ML-r²SCAN predicts that ZrRuO4 [Cmmm] has a R(450 nm) of 23.5 %.
ML-r²SCAN gives Ca3La4ScSi4Ge4 [R-3m] a R(450 nm) of 44.9 %.
ML-r²SCAN predicts that Mo2Fe3Pt [P63/mmc] has a R(450 nm) of 59.8 %.
ML-r²SCAN gives Bi6PtSe2S3 [C2/m] a R(450 nm) of 55.2 %.
ML-r²SCAN gives ScHf3Cu2 [P4mm] a R(450 nm) of 51.6 %.
ML-r2SCAN+rVV10 predicts that Th5Co3Sb3As13Se4 [C2/m] has a R(450 nm) of 47.8 %.
ML-r²SCAN gives Fe4In5 [I4/mmm] a R(450 nm) of 56.6 %.
ML-r²SCAN predicts that SmP4Ag [F-43m] has a R(450 nm) of 40.4 %.
ML-r²SCAN gives CaY2Be4Ge2 [C2/m] a R(450 nm) of 39.2 %.
ML-r²SCAN predicts that Nb15PbB16 [Cmm2] has a R(450 nm) of 48.4 %.
ML-r²SCAN gives Pd4NiGa5 [P4/mmm] a R(450 nm) of 43.8 %.
ML-r²SCAN gives CuInSb [F-43m] a R(450 nm) of 66.0 %.
ML-r²SCAN predicts that Fe2PtAuN [P4/mmm] has a R(450 nm) of 48.3 %.
ML-r²SCAN predicts that Pd4Cu3Sn [Amm2] has a R(450 nm) of 53.1 %.
ML-r²SCAN predicts that Y2CrAg5B2 [P4/mbm] has a R(450 nm) of 47.0 %.
ML-r²SCAN predicts that Zr3C2O [P63/mmc] has a R(450 nm) of 31.8 %.
ML-r²SCAN predicts that Ba5Ca3Ga3Pd5Pt8 [Amm2] has a R(450 nm) of 45.7 %.
ML-r²SCAN predicts that YSc3Ag2Pd2 [Fm-3m] has a R(450 nm) of 28.2 %.
ML-r²SCAN predicts that Nb2VCr3Fe6 [Immm] has a R(450 nm) of 54.6 %.
ML-r²SCAN predicts that Ti4Mn5Zn6Cr2Ni3 [I-4m2] has a R(450 nm) of 52.7 %.
ML-r²SCAN gives Mn2Sn [P63/mmc] a R(450 nm) of 47.7 %.
ML-r²SCAN predicts that MgZr2AgH12Ru4 [Fm-3m] has a R(450 nm) of 42.1 %.
ML-r²SCAN predicts that NiPt4Cu4 [I4/mmm] has a R(450 nm) of 60.8 %.
ML-r²SCAN predicts that FNiZn3 [Cmcm] has a R(450 nm) of 48.2 %.
ML-r²SCAN predicts that Ca3MgFe8Ge8 [P3] has a R(450 nm) of 45.3 %.
ML-r²SCAN gives MgZr4Ir5 [P4/mmm] a R(450 nm) of 43.0 %.
ML-r²SCAN gives LaAg3Ga [Cmcm] a R(450 nm) of 52.7 %.
ML-r²SCAN gives Ca2NbPt3Sb4 [P-4m2] a R(450 nm) of 44.2 %.
ML-r²SCAN gives ZrZn3 [Pm-3m] a R(450 nm) of 40.5 %.
ML-r²SCAN gives MgRu5Au6 [Immm] a R(450 nm) of 63.1 %.
ML-r²SCAN predicts that TiV7O16 [Pm] has a R(450 nm) of 19.0 %.
ML-r²SCAN predicts that Sc12Al3Cu3Ni4Rh2 [Cm] has a R(450 nm) of 46.2 %.